Estimated by a model fitted to DFT

{"formula": "Nb₂Se (001)/Mo₂B (101) junction", "xc": "ML-estimated r2SCAN+rVV10", "ideal work of separation (W_sep) [J/m²]": 2.4}
{"formula": "Ni₃Sn₄ (201̄)/Cs₂S₃ (110) junction", "xc": "ML-estimated r2SCAN+rVV10", "remark": "this method failed a lab check: work of separation", "ideal work of separation (W_sep) [J/m²]": 0.5}
{"formula": "Ti₃AlC₂ (0001)/Ti₂GaC (0001) junction", "xc": "ML-estimated r2SCAN+rVV10", "ideal work of separation (W_sep) [J/m²]": 4.8}
{"formula": "Fm-3m Pt(110) on Fm-3m PbTe(111)", "xc": "ML-estimated r2SCAN+rVV10", "remark": "this method failed a lab check: work of separation", "ideal work of separation (W_sep) [J/m²]": 2.2}